Estimates from a network trained on simulations for possibly hypothetical materials (not calculations)

ML-r2SCAN meta-GGA run on Ba₈Sr₃CaAl₁₆Ag₁₂ in P1 finished: ρ × λ (worst axis) = 55 ×10⁻¹⁶ Ω m²
ML-r2SCAN meta-GGA run on FrGeON in C2/m, temp. 300 K finished: lattice thermal conductivity κl in the c direction = 2.34 W/m·K
ML-r2SCAN meta-GGA run on WReN₂ in P-3m1 finished: speed of sound (longitudinal) = 6.60 km s⁻¹
ML-r2SCAN+U run on Zn₂Ni₃O₈ in P4₃32 finished: D_calc = 5.59 g/cc
ML-r2SCAN meta-GGA run on AgZnGa4 in I4/mcm finished: unscreened free-carrier plasma energy ħω_p = 6.77 eV
ML-r2SCAN meta-GGA run on SnBi₃Te₅O₁₄F₃ in P2₁ finished: r2SCAN Eg w/o SOC = 3.36 eV
ML-r2SCAN meta-GGA run on a-B₃₃Fe₇W₆₀ (remark: a learned potential made the glass) finished: average coordination number Z = 11.6
ML-r2SCAN meta-GGA run on TiIn₃ in Pm-3m finished: formation energy per atom including spin-orbit coupling = -0.12 eV per atom
ML-r2SCAN+rVV10 run on SnSe(100) [Pnma]/BiOF(001) [P4/nmm] stack finished: interfacial dipole shift = 0.16 eV
ML-r2SCAN meta-GGA run on CaHf(SO₄)₃ in R3c finished: B = 57 GPa
ML-r2SCAN+rVV10 run on Y₆BiTe₅ in P-6m2 finished: ρ × λ (worst axis) = 28.9 ×10⁻¹⁶ Ω m²
ML-r2SCAN shifted to the HSE06 gap run on LiBaLaWO₆ in R3 finished: photon energy at which the direct absorption coefficient reaches 1 μm⁻¹ = 4.81 eV